Machine-learning estimates, not calculations

According to ML-HSE06, a Ni_i interstitial beside chlorine at an oxygen site in β-Ga2O3 [C2/m] (remark: shallow levels aren't counted) has a +3/+2 level relative to the VBM of 2.13 eV.
At the ML-HSE06 level, Ti on Sn's site next to Zr on Sn's site in alpha-SnO [P4/nmm] shows a neutral complex dissociation energy of 0 eV.